Surrogate-model predictions for known or invented materials (not first-principles results).

Rh<sub>2</sub>Si/AlGaN<sub>2</sub>(0001) interface / ML-r2SCAN with HSE06 band edges (remark: this method failed a lab check) / electron barrier 1.99 eV
Sc on AlN(10-10) / ML-r2SCAN with HSE06 band edges (remark: this method failed a lab check) / electron barrier 2.36 eV
CuGa<sub>2</sub>/AlGaN<sub>2</sub>(000-1) interface / ML-r2SCAN with HSE06 band edges (remark: this method failed a lab check) / electron barrier 1.63 eV
RhSn/H-terminated diamond(100) interface / ML-r2SCAN with HSE06 band edges (remark: this method failed a lab check) / electron barrier 4.91 eV
HfNi<sub>2</sub>Si<sub>2</sub>/ZnO(000-1) interface / ML-r2SCAN with HSE06 band edges (remark: this method failed a lab check) / electron barrier -0.16 eV
YNi/Si(100) interface / ML-r2SCAN with HSE06 band edges (remark: this method failed a lab check) / electron barrier 0.25 eV
PdSb<sub>2</sub>/ZnO(000-1) interface / ML-r2SCAN with HSE06 band edges (remark: this method failed a lab check) / electron barrier 0.82 eV
Rh<sub>3</sub>Se<sub>8</sub>/β-Ga<sub>2</sub>O<sub>3</sub>(100) interface / ML-r2SCAN with HSE06 band edges (remark: this method failed a lab check) / electron barrier 1.42 eV